Estimates for ideal, clean interfaces

We ran ML-estimated r2SCAN+rVV10 on P4/nmm TaMoN(001) on I4/m Ba2CaWO6(001) (remark: this method failed a lab check: work of separation) and found that its work of separation (WoS) is 1.97 J/m^2.
We ran ML-estimated r2SCAN+rVV10 on the RuSb$_{2}$(110) [Pnnm]/Na$_{2}$S(110) [Fm$\bar{3}$m] interface and found that its work of separation (WoS) is 0.58 J/m^2.
We ran ML-estimated r2SCAN+rVV10 on the W(100) [Im$\bar{3}$m]/K$_{2}$Se$_{3}$(110) [Cmc2$_{1}$] interface (remark: this method failed a lab check: work of separation) and found that its work of separation (WoS) is 2.49 J/m^2.
When the Na$_{2}$HgO$_{2}$(001) [I4/mmm]/GdTaO$_{4}$(001) [P2/c] interface is calculated with ML-estimated r2SCAN+rVV10, the work of separation (WoS) is 0.64 J/m^2.
When the Cu$_{2}$ZnSnS$_{4}$(100) [I$\bar{4}$]/MgSe(100) [Fm$\bar{3}$m] interface is calculated with ML-estimated r2SCAN+rVV10, the work of separation (WoS) is 0.36 J/m^2.
When the Al(110) [Fm$\bar{3}$m]/TlInS$_{2}$(10$\bar{1}$2) [P6$_{3}$/mmc] interface is calculated with ML-estimated r2SCAN+rVV10 (remark: this method failed a lab check: work of separation), the work of separation (WoS) is 0.98 J/m^2.
We ran ML-estimated r2SCAN+rVV10 on the Co$_{2}$Al$_{9}$(001) [P2$_{1}$/c]/MoB(001) [I4$_{1}$/amd] interface and found that its work of separation (WoS) is 4 J/m^2.
When the Ta$_{2}$C(01$\bar{1}$1) [P$\bar{3}$m1]/InP(110) [F$\bar{4}$3m] interface is calculated with ML-estimated r2SCAN+rVV10 (remark: this method failed a lab check: work of separation), the work of separation (WoS) is 1.94 J/m^2.